Calculated results with some random noise added

Formula & Space group & Case & Theory & Remark & Result \\
\hline
zinc blende ZnTe & - & pair made of Al on the Zn site and a Zn-site vacancy (AlZn–VZn) & approximate HSE & - & E_bind for (Al_Zn-V_Zn)^-1 from Al_Zn^+1 + V_Zn^-2 (positive = bound) 0.78 eV \\
diamond cubic Si & Fd-3m & Zn on Si's site next to interstitial Li & approximate HSE & - & E_bind for EF at midgap (positive = bound) 1.15 eV \\
α-SnO & P4/nmm & Ga on Sn's site next to K on Sn's site & approximate HSE & - & E_bind for EF at the VBM (positive = bound) 0.66 eV \\
wurtzite gallium nitride & - & pair made of Fe on the Ga site and S on the N site (FeGa–SN) & approximate HSE & - & E_bind for EF at the VBM (positive = bound) 0.43 eV \\
2H-aluminum nitride & - & pair made of Ga on the Al site and an Al-site vacancy (GaAl–VAl) & approximate HSE & Ga_Al–v_Al can rearrange into a lower defect; v_Al can rearrange into a lower defect & E_bind for (Ga_Al-V_Al)^-3 from Ga_Al^0 + V_Al^-3 (positive = bound) 0.27 eV \\
4H-silicon carbide & - & pair made of B on the C site and a C-site vacancy (BC–VC) & approximate HSE & - & E_bind for (B_C-V_C)^+1 from B_C^-1 + V_C^+2 (positive = bound) 1.12 eV \\
α-Al2O3 & R-3c & C on Al's site next to a vacancy of Al & approximate HSE & v_Al can rearrange into a lower defect & E_bind for (C_Al-V_Al)^-2 from C_Al^+1 + V_Al^-3 (positive = bound) 2.72 eV \\